compound	symmetry	theory	remark	predicted gap slope with log volume [eV]
CsSn2Cl5	I4/mcm	ML-r2SCAN+rVV10	-	1.26
CaGa2Te2S2	Cccm	ML-r2SCAN+rVV10	-	1.19
LaAl(SbO4)2	P-3	ML-DFT (r2SCAN)	-	-2.24
SrVO3Cl	Pnma	ML-DFT (r2SCAN)	-	0.76
potassium tetrafluoroaurate	I4/mcm	ML-DFT (r2SCAN)	-	0.50
La6Mg3Ti3SiO20	P21/c	ML-DFT (r2SCAN)	-	-1.41
C12H20N12Na2CuO18	P-1	ML-r2SCAN+rVV10	-	-0.11
Cs2Gd2TeS3	P3m1	ML-r2SCAN+rVV10	-	1.82
AuCr3O8	C2/m	ML-r2SCAN+U	-	1.99
Yb2V3Sb3O18	Cc	ML-DFT (r2SCAN)	-	-1.71
Zr10F16BrSb3	Cc	ML-r2SCAN+rVV10	-	-0.31
LaSc6BiO12	C2	ML-DFT (r2SCAN)	-	0.06
Rh2NiO4	C2/m	ML-r2SCAN+U	-	-0.50
GdBiFe2O6	P-4m2	ML-DFT (r2SCAN)	-	0.18
C5Li4Cl2O4Zn	P21/c	ML-r2SCAN+rVV10	-	1.02
CaBiGaTm2O7	P-1	ML-DFT (r2SCAN)	4f levels left out	-0.36
HgZn3Se4	P-43m	ML-DFT (r2SCAN)	-	-3.10
CaNi2S4	P21/m	ML-DFT (r2SCAN)	-	0.43
RbAg3S2	Fd-3m	ML-DFT (r2SCAN)	-	-1.10
LiIn3S5	Pbam	ML-DFT (r2SCAN)	-	-3.84
YHf2MgH11F2	C2/m	ML-DFT (r2SCAN)	-	0.68
cesium hexachlorotitanate	Fm-3m	ML-r2SCAN+rVV10	-	0.42
MgOsSe4	Pna21	ML-DFT (r2SCAN)	-	0.57
samarium dititanate	Fd-3m	ML-DFT (r2SCAN)	4f levels left out	-2.72
Sr2SiO3I2	I4/m	ML-DFT (r2SCAN)	-	-2.78
Ba3BeP4	I-42d	ML-r2SCAN+rVV10	-	0.87
NiSnF6	R-3	ML-DFT (r2SCAN)	-	-0.30
Ba3As2	Ia-3	ML-r2SCAN+rVV10	-	-0.21
K9AlB2Sb6	C2/c	ML-r2SCAN+rVV10	-	-0.24
HgCd3S4	P-43m	ML-DFT (r2SCAN)	-	-2.25
Ge22H24N2O6	P-1	ML-r2SCAN+rVV10	-	1.72